| Compound | Symmetry | Functional | Electron effective mass m* [mₑ] |
|---|---|---|---|
| Ga2HgBr6 | C2/c, monoclinic | ML-r²SCAN+rVV10 | 1.00 |
| NaCl-type TlI | - | ML-r²SCAN+rVV10 | 0.29 |
| Ba3VBS7 | Pnma | ML-r²SCAN+rVV10 | 3.6 |
| MnAs2PO9 | P-1, triclinic | ML-r²SCAN+U | 6.0 |
| VAlBeSiO6 | Pna2_1, orthorhombic | ML-r²SCAN+U | 16.6 |
| Cr3In2Br8 | P-1, triclinic | ML-r²SCAN+U+rVV10 | 4.5 |
| Cr2Y4BaO13 | P-3m1, trigonal | ML-DFT-r2SCAN | 8.2 |
| Al8Zn4Te7SeS8 | C2 | ML-r²SCAN+rVV10 | 0.37 |
| FrLiNbCl6 | P-31c | ML-r²SCAN+rVV10 | 11.9 |
| W4Nb3La7O30 | P-1, triclinic | ML-DFT-r2SCAN | 8.4 |
| ordered Rb0.25K0.75Br2 | C2/m, monoclinic | ML-r²SCAN+rVV10 | 1.98 |
| BiCoP2O8 | P-3m1, trigonal | ML-r²SCAN+U | 7.0 |
| N24H40O2 | P-1 | ML-r²SCAN+rVV10 | 1.82 |
| Li4Sb2O7 | P-1 | ML-DFT-r2SCAN | 0.52 |
| Mn3Tl2KF12 | Pmmn, orthorhombic | ML-r²SCAN+U | 2.11 |
| CsCaZrF7 | Cmcm | ML-DFT-r2SCAN | 10.0 |